For the model, Ru0.7Cu0.3S1.95 gets an ML-estimated thermal conductivity k of 0.0342 W/(cm K).
Nominal ML-estimated thermal conductivity of Pnma InSiP3: 0.33 W/(m K)